At the ML-r2SCAN meta-GGA level, La3Cu3NiAg2Sn2 (P4/mmm) shows a shear modulus G of 26 GPa.
At the ML-r2SCAN meta-GGA level, Ta6RhAl (Amm2) shows a shear modulus G of 79 GPa.